Rb2RuCl2F4 in C2/m was studied in ML-r2SCAN, where its hole mass equals 14 m_e.
Within ML-r2SCAN, Ba2CuSbO6 in R-3m is found to have a hole mass of 4 m_e.
Ti2SBr2F in C2 was studied in ML-r2SCAN+U+rVV10, where its hole mass equals 6 m_e.
Within ML-r2SCAN, ordered Ba0.5Sr2.5La2O6 in P4/m is found to have a hole mass of 2.4 m_e.
Within ML-r2SCAN+rVV10, C12H11ClN2O in P21 is found to have a hole mass of 8 m_e.
Within ML-r2SCAN, YO(OH) in P213 is found to have a hole mass of 3.0 m_e.
C4H12O6NiS2 in P21/c was studied in ML-r2SCAN+rVV10, where its hole mass equals 10 m_e.
TaTiPt2C8O12 in Fdd2 was studied in ML-r2SCAN, where its hole mass equals 7 m_e.
Ge11H11MgO5Zn in P21 was studied in ML-r2SCAN+rVV10, where its hole mass equals 1.9 m_e.
Within ML-r2SCAN, Nd6Tc2Sn4O21 in C2 is found to have a hole mass of 10 m_e.
Li4MnGeO6 in C2 was studied in ML-r2SCAN, where its hole mass equals 3 m_e.
Tl2SrO4 in Pnma was studied in ML-r2SCAN, where its hole mass equals 2.4 m_e.
Tl2InP2S7 in C2/m was studied in ML-r2SCAN+rVV10, where its hole mass equals 1.7 m_e.
Within ML-r2SCAN, Fr2KAl3F12 in P-1 is found to have a hole mass of 23 m_e.
Within ML-r2SCAN+rVV10, H3IrCl4F2 in P21 is found to have a hole mass of 5 m_e.
Ba3TiFeCo3O12 in Pnn2 was studied in ML-r2SCAN, where its hole mass equals 6 m_e.
CaScCF in P42/mmc was studied in ML-r2SCAN, where its hole mass equals 0.6 m_e.
FeSi2O4 in Imma was studied in ML-r2SCAN+U, where its hole mass equals 4 m_e.
Within ML-r2SCAN+rVV10, ordered Rb0.5Na0.5MgSb in P4mm is found to have a hole mass of 0.6 m_e.
Rb8Na3CuBr28 in Cm was studied in ML-r2SCAN+rVV10, where its hole mass equals 4 m_e.
Within ML-r2SCAN+U, Ca5Fe3O13 in P1 is found to have a hole mass of 11 m_e.
Within ML-r2SCAN+rVV10, BaAg2Pa2S7 in I4/mmm is found to have a hole mass of 0.7 m_e.
Within ML-r2SCAN, Sr4Mg2As3N in P1 is found to have a hole mass of 0.8 m_e.
Within ML-r2SCAN, RbAgTiO3 in Cmcm is found to have a hole mass of 2.0 m_e.
Within ML-r2SCAN+rVV10, Rb2HfSeS2 in Cmcm is found to have a hole mass of 0.8 m_e.
Ca2Pa2Bi4Se2O11 in P21 was studied in ML-r2SCAN, where its hole mass equals 1.4 m_e.
Within ML-r2SCAN, NaMg4(AsO4)3 in C2 is found to have a hole mass of 9 m_e.
Within ML-r2SCAN+rVV10, Ba4SiSb4 in P-43n is found to have a hole mass of 1.0 m_e.
NaGeSiN3 in P21 was studied in ML-r2SCAN+rVV10, where its hole mass equals 2.0 m_e.
Ni3CoFeRuO8 in R3m was studied in ML-r2SCAN+U, where its hole mass equals 3 m_e.
Ra4MgFe2O6S2 in P-4m2 was studied in ML-r2SCAN, where its hole mass equals 2.6 m_e.
Within ML-r2SCAN, Rb2Pt(CN)4 in Pnma is found to have a hole mass of 2.3 m_e.